Within ML-r2SCAN and r2SCAN+rVV10, Sr2Ca5Ge2Mo2S11 [Imma] is found to have an electronic part of the relative permittivity (εel) of 7.48. Within ML-PBEsol+U, BaLu2O4 [Fd-3m] is found to have an electronic part of the relative permittivity (εel) of 3.98.